We used a machine-learned model to estimate what the named method would give for every value below; these are not calculations or measurements. Some random noise has been added.

For a system consisting of an extra W atom between lattice sites where Al meets Ge(001) (remark: an idealized interface), the ML-r2SCAN segregation energy per dopant atom is -4.3 eV.
The relaxed work of adhesion that ML-r2SCAN+rVV10 assigns to TiN(001) in contact with MnP-type NiGe(210) across an interface containing H at 0.46 monolayer coverage (remark: this method has passed no lab check, and failed one on pairs that react) is 0.7 J/m².
For Bi occupying one Si site and the Ti-on-Si substitution on neighbouring sites in silicon, the defect-pair binding energy (all species neutral, positive for attraction) expected from ML-HSE06 is 1.5 eV.
When the In_Ge substitutional defect at the interface of Nb on Ge(001) (remark: an idealized interface) is treated with ML-r2SCAN, the segregation energy (minimum dopant energy over interface sites minus its energy within the semiconductor) is -1.1 eV.
